Surrogate-model predictions

crystal & symmetry & case & theory & result \\
\hline
rock-salt MgO & - & 1NN complex of La at a site normally held by Mg with substitutional Ga on the Mg site & ML-HSE06 & binding energy (positive if they attract) (Ga_Mg(-1) + La_Mg(+1) → Ga_Mg–La_Mg(0)) 0.73 eV \\
cubic BN & - & C at a N site paired with an extra, interstitial Ni atom & surrogate HSE06 & binding energy (positive if they attract) (between neutral defects) 3.91 eV \\
zinc-blende GaP & - & C_P-Zn_Ga pair & ML-predicted HSE06 & binding energy of the neutral pair -0.17 eV \\
sinoite (Si2N2O) & - & interstitial N atom and Hf substituting for Si side by side & ML-HSE06 & pair binding energy at total charge +1 0.44 eV \\
alpha-Al2O3 & R-3c & vacancy on the Al sublattice in the first coordination shell of the Na-on-Al substitution & ML-predicted HSE06 & binding energy (positive if they attract) (between neutral defects) 2.16 eV \\
silicon & - & Ag replacing a Si atom next to a P atom occupying a Si site & ML-HSE06 & stabilization energy of the pair in Ag_Si(-2) + P_Si(+1) → Ag_Si–P_Si(-1) 1.43 eV \\
InGaZnO4 & P2/m & Ge_Ga-Sn_In complex, an ordered alloy & ML-predicted HSE06 & Fermi-level-dependent binding energy at mid-gap -0.36 eV \\
β-Si3N4 & - & nearest-neighbor pair of a Be atom at an interstitial site and a Mg_Si substitution & estimated HSE06 & neutral complex dissociation energy 8.16 eV \\
alpha-quartz GeO2 & P3121 & Nb on Ge's site next to P on Ge's site & surrogate HSE06 & binding energy at E_F = the host's own trapped hole's level -0.39 eV \\
wurtzite GaN & P63mc & nearest-neighbour pair of Sb on the Ga sublattice and C substituting for N & ML-estimated HSE06 & binding energy evaluated at the conduction band's bottom 1.55 eV \\
monoclinic HfO2 & - & Li substituting for Hf and the C-on-O substitution on neighbouring sites & surrogate HSE06 & E_B (neutral) 8.03 eV \\
diamond & - & B on C's site next to interstitial N & ML-HSE06 & binding energy (positive if they attract) (B_C(-1) + N_i(-1) → B_C–N_i(-2)) -0.93 eV \\
wurtzite ZnO & P63mc & 1NN complex of an extra Cl atom between lattice sites with an extra Zn atom between lattice sites & surrogate HSE06 & equilibrium binding energy at mid-gap -0.78 eV \\
HfZrO4 & Pc & Sb_Hf-Co_i complex, an ordered alloy & ML-predicted HSE06 & binding energy (positive if they attract) (Sb_Hf(-1) + Co_i(0) → Sb_Hf–Co_i(-1)) 0.41 eV \\
zinc-blende SiGe & - & complex of boron replacing a germanium atom and a lithium atom at an interstitial site, an ordered alloy & estimated HSE06 & binding energy with pair and constituents neutral 1.39 eV \\
CuAu-I ordered InGaAs2 & P-4m2 & Sn replacing an In atom next to substitutional Zr on the Ga sublattice, an ordered alloy & ML-estimated HSE06 & neutral-state association energy -0.25 eV \\
InP & - & As incorporated on the In sublattice paired with an interstitial vanadium atom & ML-HSE06 & Eb for As_In (q = 0) + vanadium_i (q = +1) ⇌ (As_In–vanadium_i) (q = +1) (energy cost of separating the pair) 1.09 eV \\
wurtzite AlN & - & interstitial Fe next to interstitial Mn & ML-estimated HSE06 & pair binding energy (Fe_i(+1) + Mn_i(0) → Fe_i–Mn_i(+1)) 0.77 eV \\
alpha-quartz SiO2 & P3221 & interstitial N atom paired with one Si atom in an interstitial position at nearest-neighbour distance & ML-predicted HSE06 & binding energy (positive if they attract) (N_i(0) + Si_i(+2) → N_i–Si_i(+2)) 1.95 eV \\
4H-SiC & - & O on the C site paired with a Pd atom occupying a C site & surrogate HSE06 & fixed-charge binding energy (q = 0) 2.06 eV \\
HfSiO4 & I41/amd & As_Hf-Ni_i complex & estimated HSE06 & binding energy with pair and constituents neutral 1.98 eV \\
2H-MoS2 & P63/mmc & complex of yttrium substituting for molybdenum and an iron atom at an interstitial site & ML-estimated HSE06 & pair binding energy at total charge +1 1.2 eV \\
wurtzite BeO & - & nearest-neighbor pair of a Hf_Be substitution and arsenic on the beryllium site & ML-HSE06 & binding energy associated with As_Be(-2) + Hf_Be(0) → As_Be–Hf_Be(-2) 2.35 eV \\
rhombohedral perovskite LaAlO3 & - & 1NN complex of Zn substituting for Al with substitutional Hf on the Al site & ML-predicted HSE06 & binding energy for E_F pinned at mid-gap 0.27 eV \\